{"formula": "orthorhombic AcSeCl", "sg": "No. 62", "xc": "ML-r²SCAN and r²SCAN+rVV10", "high-frequency dielectric constant ε_∞": 5.40}